Crystal; Functional; Remark; Effective work function [eV]
crystalline CdTa/hafnium oxide; ML-DFT (r2SCAN); "a learned potential made the glass; this method failed a lab check"; 3.69
AlZr/alumina, interfacial oxygen 4.5 nm⁻²; ML-DFT (r2SCAN); "a learned potential made the glass; this method failed a lab check"; 3.69
Cr₃Ti/hafnium oxide; ML-DFT (r2SCAN); "a learned potential made the glass; this method failed a lab check"; 3.76
Ag₃Zn/zirconia; ML-DFT (r2SCAN); "a learned potential made the glass; this method failed a lab check"; 3.97
Be on amorphous SiO2; ML-DFT (r2SCAN); "a learned potential made the glass; this method failed a lab check"; 3.82
largely disordered Cd₃Al/zirconia; ML-DFT (r2SCAN); "a learned potential made the glass; this method failed a lab check"; 3.70
W₃Ta/alumina, interfacial oxygen 2 nm⁻²; ML-DFT (r2SCAN); "a learned potential made the glass; this method failed a lab check"; 4.17
Hf₃Sc/hafnium silicate, interfacial oxygen 4.5 nm⁻²; ML-DFT (r2SCAN); "a learned potential made the glass; this method failed a lab check"; 3.81
Al₃Ca/alumina; ML-DFT (r2SCAN); "a learned potential made the glass; this method failed a lab check"; 3.38
La₃In/alumina, interfacial oxygen 4.5 nm⁻²; ML-DFT (r2SCAN); "a learned potential made the glass; this method failed a lab check"; 3.27
Pb₃Ta/zirconia; ML-DFT (r2SCAN); "a learned potential made the glass; this method failed a lab check"; 4.16
WSi/silica; ML-DFT (r2SCAN); "a learned potential made the glass; this method failed a lab check"; 4.37